Compound & Space group & Case & Theory & Remark & Result \\
\hline
RbTi2Te3Mo & R-3m & - & ML-PBEsol & - & bulk modulus 50.6 GPa \\
Mg₄BaSe₅ & No. 12 & - & ML-HSE06 & - & electronic dielectric constant 5.70 \\
Pa2O5H2 & Cmmm & - & ML-r2SCAN & - & ΔH_f -2.91 eV atom⁻¹ \\
PaFe₂PbO₈ & No. 119 & neutral vacant Fe site, Fe-rich & ML-r2SCAN+U & - & defect formation enthalpy ΔH_f 6.72 eV \\
β-In0.25Ga1.75O3/β-AlIn0.25Ga0.75O3 on β-Ga2O3(010) & - & - & an ML model of a dielectric-dependent hybrid + SOC & this method failed a lab check & valence band lineup (β-In₀.₂₅Ga₁.₇₅O₃ measured from β-AlIn₀.₂₅Ga₀.₇₅O₃) 0.04 eV \\
GaPt₂ & No. 51 & - & ML-r2SCAN, from the Fermi surface & - & average plasma frequency 3.72 eV \\
Cs₆K₄ZrSb₄Te₃Au₄ & No. 166 & - & ML-r2SCAN+rVV10 & without LO-TO splitting & highest Γ-point phonon frequency 203 cm⁻¹ \\
β-(Al₀.₇₅Ga₀.₂₅)₂O₃/β-(Al₀.₇₅In₀.₂₅)₂O₃ heterojunction (substrate: β-Ga₂O₃(−201)) & - & - & an ML model of a dielectric-dependent hybrid + SOC & this method failed a lab check & valence band lineup (β-Al₁.₅Ga₀.₅O₃ measured from β-Al₁.₅In₀.₅O₃) -0.32 eV \\
AlMg₂La & No. 63 & - & ML-r2SCAN & - & bulk modulus 46.3 GPa \\
Sc₈Si₈IrPt₃ & No. 183 & - & ML-r2SCAN & - & ω_p 2.17 eV \\
PtPrKO₃ & No. 12 & neutral vacant O site, O-rich & ML-r2SCAN & - & defect formation enthalpy ΔH_f 3.24 eV \\
LaScO3/NaSbO3 on SrTiO3(001) & - & - & an ML model of a dielectric-dependent hybrid + SOC & this method failed a lab check & conduction band lineup (NaSbO₃ measured from LaScO₃) -3.73 eV \\